RbCl in R-3m was studied in ML-HSE06, where its high-frequency relative permittivity equals 2.25.
Within ML-r2SCAN, CdCl2 in P-3m1 is found to have a r2SCAN-calculated ε_inf of 3.22.